| Crystal | Symmetry | Method | Predicted Eg [eV] |
|---|---|---|---|
| Mg15Ti16TcSe48 | R3 | ML-G0W0 with spin-orbit coupling | 1.03 |
| orthorhombic MnSnP2 | Pna21 | ML-HSE06 | 1.63 |
| Bi2MoO6 | Aea2 | ML-G0W0 with spin-orbit coupling | 3.22 |
| orthorhombic Bi2InSe4 | Pbam | ML-HSE06 | 0.00 |